amorphous SiO2/HfO2 with an oxide layer of 50% Ra and 50% Cs / ML-r2SCAN (remark: a learned potential made the glass; this method failed a lab check; the HfO2 is largely crystalline) / threshold shift: -1.790 V
amorphous SiO2/HfO2 with an oxide layer of Th, at 10.9×10¹⁴ cations/cm² / ML-r2SCAN (remark: a learned potential made the glass; this method failed a lab check; the HfO2 is largely crystalline) / threshold shift: -0.413 V
amorphous SiO2–HfO2 dielectric stack incorporating a layer of Sm–Nb–O with cation fractions of 75% Sm and 25% Nb / ML-r2SCAN (remark: a learned potential made the glass; this method failed a lab check; the HfO2 is largely crystalline) / threshold shift: -0.357 V
amorphous SiO2–HfO2 dielectric stack incorporating a layer of Al–Ga–O with cation fractions of 75% Al and 25% Ga / ML-r2SCAN (remark: a learned potential made the glass; this method failed a lab check; the HfO2 is largely crystalline) / threshold shift: 0.195 V
amorphous SiO2–HfO2 dielectric stack incorporating a layer of Li–U–O with cation fractions of 50% Li and 50% U / ML-r2SCAN (remark: a learned potential made the glass; this method failed a lab check; the HfO2 is largely crystalline) / threshold shift: -0.594 V
amorphous SiO2–HfO2 dielectric stack incorporating a layer of Zr–Rb–O with cation fractions of 75% Zr and 25% Rb / ML-r2SCAN (remark: a learned potential made the glass; this method failed a lab check; the HfO2 is largely crystalline) / threshold shift: -0.674 V
amorphous SiO2–HfO2 dielectric stack incorporating a layer of Be–In–O with cation fractions of 75% Be and 25% In / ML-r2SCAN (remark: a learned potential made the glass; this method failed a lab check; the HfO2 is largely crystalline) / threshold shift: 0.057 V
amorphous SiO2–HfO2 dielectric stack incorporating a layer of Dy–Li–O with cation fractions of 75% Dy and 25% Li / ML-r2SCAN (remark: a learned potential made the glass; this method failed a lab check; the HfO2 is largely crystalline) / threshold shift: -0.568 V
amorphous SiO2–HfO2 dielectric stack incorporating a layer of Y–Tl–O with cation fractions of 75% Y and 25% Tl / ML-r2SCAN (remark: a learned potential made the glass; this method failed a lab check; the HfO2 is largely crystalline) / threshold shift: -0.619 V
amorphous SiO2–HfO2 dielectric stack incorporating a layer of Tl–Mo–O with cation fractions of 75% Tl and 25% Mo / ML-r2SCAN (remark: a learned potential made the glass; this method failed a lab check; the HfO2 is largely crystalline) / threshold shift: -1.003 V
amorphous SiO2–HfO2 dielectric stack incorporating a layer of B–Mo–O with cation fractions of 75% B and 25% Mo / ML-r2SCAN (remark: a learned potential made the glass; this method failed a lab check; the HfO2 is largely crystalline) / threshold shift: -0.197 V
amorphous SiO2–HfO2 dielectric stack incorporating a layer of Y–Rb–O with cation fractions of 50% Y and 50% Rb / ML-r2SCAN (remark: a learned potential made the glass; this method failed a lab check; the HfO2 is largely crystalline) / threshold shift: -1.251 V
amorphous SiO2–HfO2 dielectric stack incorporating a layer of W–Pb–O with cation fractions of 75% W and 25% Pb / ML-r2SCAN (remark: a learned potential made the glass; this method failed a lab check; the HfO2 is largely crystalline) / threshold shift: -0.447 V
amorphous SiO2/HfO2 with an oxide layer of 75% Pm and 25% Lu / ML-r2SCAN (remark: a learned potential made the glass; this method failed a lab check; the HfO2 is largely crystalline) / threshold shift: -0.476 V
amorphous SiO2–HfO2 dielectric stack incorporating a layer of U–Sr–O with cation fractions of 75% U and 25% Sr / ML-r2SCAN (remark: a learned potential made the glass; this method failed a lab check; the HfO2 is largely crystalline) / threshold shift: -0.350 V
amorphous SiO2/HfO2 with an oxide layer of 75% Ge and 25% Eu / ML-r2SCAN (remark: a learned potential made the glass; this method failed a lab check; the HfO2 is largely crystalline) / threshold shift: -0.176 V
amorphous SiO2–HfO2 dielectric stack incorporating a layer of Ca–Ce–O with cation fractions of 75% Ca and 25% Ce / ML-r2SCAN (remark: a learned potential made the glass; this method failed a lab check; the HfO2 is largely crystalline) / threshold shift: -0.752 V
amorphous SiO2–HfO2 dielectric stack incorporating a layer of W–P–O with cation fractions of 75% W and 25% P / ML-r2SCAN (remark: a learned potential made the glass; this method failed a lab check; the HfO2 is largely crystalline) / threshold shift: -0.269 V
amorphous SiO2/HfO2 with an oxide layer of 50% Sr and 50% Ga / ML-r2SCAN (remark: a learned potential made the glass; this method failed a lab check; the HfO2 is largely crystalline) / threshold shift: -0.616 V
amorphous SiO2/HfO2 with an oxide layer of 75% Th and 25% Y / ML-r2SCAN (remark: a learned potential made the glass; this method failed a lab check; the HfO2 is largely crystalline) / threshold shift: -0.381 V
amorphous SiO2–HfO2 dielectric stack incorporating a layer of Nd–Tm–O with cation fractions of 50% Nd and 50% Tm / ML-r2SCAN (remark: a learned potential made the glass; this method failed a lab check; the HfO2 is largely crystalline) / threshold shift: -0.423 V
amorphous SiO2–HfO2 dielectric stack incorporating a layer of Ra–Nb–O with cation fractions of 75% Ra and 25% Nb / ML-r2SCAN (remark: a learned potential made the glass; this method failed a lab check; the HfO2 is largely crystalline) / threshold shift: -0.990 V
amorphous SiO2–HfO2 dielectric stack incorporating a layer of Ga–V–O with cation fractions of 75% Ga and 25% V / ML-r2SCAN (remark: a learned potential made the glass; this method failed a lab check; the HfO2 is largely crystalline) / threshold shift: 0.076 V
amorphous SiO2–HfO2 dielectric stack incorporating a layer of Al–Gd–O with cation fractions of 75% Al and 25% Gd / ML-r2SCAN (remark: a learned potential made the glass; this method failed a lab check; the HfO2 is largely crystalline) / threshold shift: -0.046 V